Properties predicted by machine learning for materials that may not exist (not calculations).

| Crystal | Space group | System | Functional | Remark | Result |
|---|---|---|---|---|---|
| amorphous SiO2/HfO2 interface modified by an oxide layer of 50 at.% Bi and 50 at.% P on a cation basis | - | - | ML-r2SCAN | a learned potential made the glass; this method failed a lab check; the HfO2 is largely crystalline | threshold shift -0.684 V |
| Bi4Pb7Se13 | #119 | - | ML-r2SCAN | - | mean lattice thermal conductivity with one isotope of each element at 300 K by the Boltzmann equation in r2SCAN 0.60 W/(m K) |
| amorphous SiO2/HfO2 with an oxide layer of Ho | - | - | ML-r2SCAN | a learned potential made the glass; this method failed a lab check; the HfO2 is largely crystalline | threshold shift -0.340 V |
| SnAu3P7 | #11 | S_P, growth conditions giving the lowest defect formation energy | ML-r²SCAN with HSE06 band edges | further charges may be stable | formation energy with Fermi level in mid gap 1.43 eV |
| Mo(110) on MoO3(100) (molybdite structure) | - | - | ML-r²SCAN+rVV10 with HSE06 band edges | - | electron barrier 0.34 eV |
| Ca5Ni2Rh3 | R-3m | (10-17) surface | ML-r2SCAN | - | work function 2.74 eV |
| Ba4ZrIr3O12 | R-3m | - | ML-r2SCAN | - | plasma frequency 0.83 eV |
| SiSrTaOx glass (Si:Sr:Ta = 50:37:13) | - | - | an ML model of a learned potential | - | density 3.99 g/cm³ |
| GeSi7O16 | #152 | F_i | an ML model of the study of a defect (r²SCAN, against HSE06's band edges) | further charges may be stable | defect's formation energy in mid-gap, under the growth that favours it 1.31 eV |
| SnMg3SrN4 | #8 | - | ML-r²SCANh | without LO-TO splitting | highest zone-center phonon frequency 712 cm⁻¹ |
| orthorhombic Pt2Ge3 (100)/hexagonal InN (10-10) interface | - | - | ML-r²SCAN+rVV10 with HSE06 band edges | this method failed a lab check | electron barrier -0.69 eV |
| Zr6N (0001) | #162 | - | an ML model of the study of adsorption in HSE06+D4 (starting from r²SCAN's structures) | - | adsorption energy of S by HSE06+D4 -3.88 eV |
| hexagonal MoS2 (0001) on a cubic CsBr (110) substrate, lattice match 2 | - | - | ML-r²SCAN+rVV10 with HSE06 band edges | - | valence offset (film less substrate) 0.64 eV |
| Hf4Se (32-1) | #13 | - | ML-r²SCAN+rVV10 | - | surface energy 1.72 J/m² |
| crystalline MoNbN2 on amorphous ZrO2 with 4.5 O/nm² between them | - | - | ML-r2SCAN | a learned potential made the glass; this method failed a lab check | effective work function 4.81 eV |
| InxGa1−xAs (x = 0.5)–InxAl1−xAs (x = 0.8125) heterointerface, strained to In0.375Al0.625As (001) | - | - | ML-HSE06 + SOC | this method failed a lab check | hole barrier from the first layer into the second -0.01 eV |
| WTa2ScC4 | #123 | - | ML-r2SCAN | - | estimated band gap 0.00 eV |
| Nb3B (110) | #225 | - | ML-r²SCAN+rVV10 | - | work function 4.27 eV |
| GeAlWOx glass (Ge:Al:W = 42:31:27) | - | - | ML-r2SCAN | a learned potential made the glass | static dielectric constant 6.85 |
| Mo (110) deposited on LiAlO2 (100) | - | - | ML-r²SCAN+rVV10 | this method failed a lab check | work of separation 0.95 J/m² |
| tetragonal Sr3Ti2O7 (001)/cubic NaCl (100) interface, lattice match 2 | - | - | ML-r²SCAN+rVV10 | this method failed a lab check | work of separation 0.49 J/m² |
| Ni2Ba3O6 | #167 | Ni–Ba exchange defect, charge: 0 | ML-r²SCAN+U | - | energy to exchange two nearby atoms 3.60 eV |
| monolayer BiOBr on PtTe2 | - | - | ML-r²SCAN+rVV10 | - | unrelaxed work of separation 0.22 J/m² |
| Bi2GeO5 | #36 | Cl_O | ML-HSE06 | further charges may be stable | transition level above valence band (0/-1) 3.29 eV |
| monolayer ZrNCl on NbC(100) | - | - | ML-r²SCAN+rVV10 with HSE06 band edges | this method failed a lab check | electron barrier 0.06 eV |
| TlCa2Cl5 | #63 | - | ML-r²SCAN+rVV10 | - | mean electron effective mass 1.09 electron masses |
| Bi4GeO7 | P-3m1 | - | ML-r²SCAN+rVV10 | - | hole mass 1.41 m_e |
| Ga2Sc3Y3O12 | #174 | - | ML-r2SCAN | - | electronic permittivity by r2SCAN 4.15 |
| Cd2Fe (001) | #139 | - | ML-RPBE | - | adsorption energy of H by RPBE 0.40 eV |
| tetragonal NbIr (101)/trigonal SiO2 (10-10) interface | - | - | ML-r²SCAN+rVV10 with HSE06 band edges | this method failed a lab check | electron barrier 3.34 eV |
| Ba2YV2F11 | P32 | neutral V vacancy, V-rich | ML-r²SCAN+U | - | formation energy 1.27 eV |
| R-3m RbDyS2(0001) on R-3c Al2O3(0001), fit 2 | - | - | ML-r²SCAN+rVV10 | this method failed a lab check | work of separation 0.50 J/m² |